Learned estimates of DFT results for real and hypothetical materials (not calculations).

crystal, symmetry, theory, Young's modulus [GPa]
La2Ta3Ge4, #62, ML-r2SCAN, 194